# Approximate values from a learned model for known or invented materials (not simulated directly)

Q: What does ML-r2SCAN shifted to the HSE06 gap+SOC give for rhombohedral FrIF₆ [R3̄]?
A: The coefficient of direct absorption for 589 nm light is 0.0 per μm.

Q: What does ML-r2SCAN+rVV10 shifted to the HSE06 gap give for tetragonal Tl₂SrSiTe₄ [I4̄2m]?
A: The coefficient of direct absorption for 589 nm light is 6.3 per μm.